Within ML-r2SCAN+rVV10, TiP [Fm$\bar{3}$m] is found to have a formation energy from the elements of -1.3 eV per atom.